Machine-learning estimates, not calculations

At the ML-HSE06 level, W on the Hf sublattice adjacent to substitutional Ta on the Hf site in monoclinic HfO2 shows a binding energy (Fermi level at the host's own trapped hole's level) of -0.27 eV.
According to ML-estimated HSE06, C at a site normally held by Al next to one Be atom in an interstitial position in α-Al2O3 (R-3c) has a binding energy (positive if they attract) (C_Al(-1) + Be_i(0) → C_Al–Be_i(-1)) of 4.95 eV.
According to ML-HSE06, the Ge-on-Si substitution paired with Au on the Si sublattice at nearest-neighbour distance in 3C-SiC (F-43m) has a binding energy (positive if they attract) (Au_Si(-2) + Ge_Si(0) → Au_Si–Ge_Si(-2)) of -0.08 eV.
According to surrogate HSE06, the Sr_Ga-Y_Ga pair in wurtzite GaN has a binding energy in the neutral charge state of 0.01 eV.
At the estimated HSE06 level, selenium at an arsenic site next to substitutional tantalum on the gallium sublattice in zinc-blende GaAs shows a binding energy when E_F lies at the valence band's top of -0.83 eV.